Pt alloyed with O (T = 500 K) was studied in ML-r2SCAN, where its free energy of segregation to grain boundaries equals -0.55 eV.